Estimates from a network trained on simulations for materials that may not exist (not calculations)

When YbPm₂Ti₃Ni₃Ir₃ in P3m1, #156 is calculated with ML-r²SCAN, the E_coh (SOC) is 5.44 eV/atom.

When C₁₆H₁₂N₂O₅Pb in C2/c, #15 is calculated with ML-r2SCAN+rVV10, the E_coh (SOC) is 5.19 eV/atom.